# Approximate values from a learned model for known or invented materials

We ran ML-r2SCAN+rVV10 on amorphous Sc95Na5 oxide (remark: a learned potential made the glass) and found that its average number of nearest neighbors per cation is 5.84.
When amorphous Fe71Al29 oxide is calculated with ML-r2SCAN+rVV10 (remark: a learned potential made the glass), the average number of nearest neighbors per cation is 4.83.
We ran ML-r2SCAN+rVV10 on amorphous Si-Mg-O-N (cation ratio Si:Mg = 95:5, N/(N+O) = 0.68) (remark: a learned potential made the glass) and found that its average number of nearest neighbors per cation is 4.04.
When amorphous Al0.59Sc0.2Hf0.15Si0.06Ox is calculated with ML-r2SCAN+rVV10 (remark: a learned potential made the glass), the average number of nearest neighbors per cation is 5.08.
We ran ML-r2SCAN+rVV10 on amorphous Al-Zr-O-N (cation ratio Al:Zr = 88:12, N/(N+O) = 0.62) (remark: a learned potential made the glass) and found that its average number of nearest neighbors per cation is 4.33.
When amorphous Ti0.69In0.24Sn0.07Ox is calculated with ML-r2SCAN+rVV10 (remark: a learned potential made the glass), the average number of nearest neighbors per cation is 5.73.
We ran ML-r2SCAN+rVV10 on amorphous Sr0.48Si0.27Ca0.25Ox (remark: a learned potential made the glass) and found that its average number of nearest neighbors per cation is 5.56.
When amorphous W50Ge50 oxide is calculated with ML-r2SCAN+rVV10 (remark: a learned potential made the glass), the average number of nearest neighbors per cation is 4.64.
When amorphous Ta0.47Ti0.32Ba0.21Ox is calculated with ML-r2SCAN+rVV10 (remark: a learned potential made the glass), the average number of nearest neighbors per cation is 6.22.
When amorphous W0.62Al0.21K0.17Ox is calculated with ML-r2SCAN+rVV10 (remark: a learned potential made the glass), the average number of nearest neighbors per cation is 5.25.
We ran ML-r2SCAN+rVV10 on amorphous Zn0.53Zr0.47Ox (remark: a learned potential made the glass) and found that its average number of nearest neighbors per cation is 5.30.
We ran ML-r2SCAN+rVV10 on amorphous Si-B-Al-O-N (cation ratio Si:B:Al = 78:14:8, N/(N+O) = 0.73) (remark: a learned potential made the glass) and found that its average number of nearest neighbors per cation is 3.88.
We ran ML-r2SCAN+rVV10 on amorphous SiBOx (Si:B = 81:19) (remark: a learned potential made the glass) and found that its average number of nearest neighbors per cation is 3.80.
When amorphous Si0.72Pb0.25Ti0.03Ox is calculated with ML-r2SCAN+rVV10 (remark: a learned potential made the glass), the average number of nearest neighbors per cation is 4.27.
We ran ML-r2SCAN+rVV10 on amorphous zinc indium tin oxide (Zn0.43In0.3Sn0.27O1.42) (remark: a learned potential made the glass) and found that its average number of nearest neighbors per cation is 5.14.
We ran ML-r2SCAN+rVV10 on amorphous Si0.75Ti0.17Mg0.08Ox (remark: a learned potential made the glass) and found that its average number of nearest neighbors per cation is 4.13.
When amorphous YScMgOx (Y:Sc:Mg = 80:14:6) is calculated with ML-r2SCAN+rVV10 (remark: a learned potential made the glass), the average number of nearest neighbors per cation is 5.94.
When amorphous Al84Si16 oxynitride with 22% N is calculated with ML-r2SCAN+rVV10 (remark: a learned potential made the glass), the average number of nearest neighbors per cation is 4.36.
We ran ML-r2SCAN+rVV10 on amorphous Al0.67Hf0.26Ge0.07Ox (remark: a learned potential made the glass) and found that its average number of nearest neighbors per cation is 5.10.
When amorphous Nb40Ta32Ni28 oxide is calculated with ML-r2SCAN+rVV10 (remark: a learned potential made the glass), the average number of nearest neighbors per cation is 5.46.
When amorphous Zr52Bi29Nb19 oxide is calculated with ML-r2SCAN+rVV10 (remark: a learned potential made the glass), the average number of nearest neighbors per cation is 6.08.
When amorphous Zn58P29In13 oxide is calculated with ML-r2SCAN+rVV10 (remark: a learned potential made the glass), the average number of nearest neighbors per cation is 4.40.
We ran ML-r2SCAN+rVV10 on amorphous TaHfSiOx (Ta:Hf:Si = 89:6:5) (remark: a learned potential made the glass) and found that its average number of nearest neighbors per cation is 5.56.
When amorphous Hf-Si-O-N (cation ratio Hf:Si = 91:9, N/(N+O) = 0.53) is calculated with ML-r2SCAN+rVV10 (remark: a learned potential made the glass), the average number of nearest neighbors per cation is 5.74.